Zr5O2Cl5 (C2/m); ML-DFT (r2SCAN); room-temperature resistivity 146 uOhm cm
ScHfN (Cm); ML-DFT-PBEsol; room-temperature resistivity 38.4 uOhm cm
Be9Fe8Ni3W4 (P6/mmm); ML-DFT-PBEsol; room-temperature resistivity 60 uOhm cm
La7MgNi2 (P4/mbm); ML-DFT (r2SCAN); room-temperature resistivity 254 uOhm cm
Sr3Pd2Ag7 (C222); ML-DFT (r2SCAN); room-temperature resistivity 12.7 uOhm cm
Lu2Al3 (Cmcm); ML-DFT (r2SCAN); room-temperature resistivity 32.3 uOhm cm
Y6Sn2BiS6 (R-3m); ML-DFT (r2SCAN); room-temperature resistivity 52 uOhm cm
Ho3Fe4Ge4 (Immm); ML-DFT (r2SCAN); room-temperature resistivity 106 uOhm cm